Estimated by a model fitted to DFT

monoclinic HfO2, interstitial Na next to the Hf monovacancy
functional: ML-estimated HSE06
defect-pair binding energy for v_Hf(-1) + Na_i(+1) → v_Hf–Na_i(0): 2.39 eV

wurtzite BeO (P63mc), Na_Be-Ni_Be pair
functional: surrogate HSE06
binding energy (positive if they attract) (Na_Be(-1) + Ni_Be(0) → Na_Be–Ni_Be(-1)): 0.23 eV